formula	space group	functional	transverse sound speed [km/s]
Mg2Ni6C	P4/mmm	ML-r²SCAN	3.41
WNi₃Cu₂	P-3m1, trigonal	ML-r²SCAN	2.61
La₂RuGa₆	Fm-3m, cubic	ML-r²SCAN	2.17
Sr2Ir4Sb3Mn	P-4m2	ML-r²SCAN	1.95
Ga₁₀H₈Br₂PbI₂N₂	P2₁/c, monoclinic	ML-r2SCAN+rVV10	1.43
Hf₃TiN	Pm-3m, cubic	ML-r²SCAN	2.86
Mg3CdSe4	P-43m	ML-r2SCAN+rVV10	2.04
Ba₉SbP₆	I4/mmm, tetragonal	ML-r²SCAN	1.88